ML-r2SCAN predicts that Pt3GaO6 in I4/m has a T_vis of a 10 nm film of 62 %.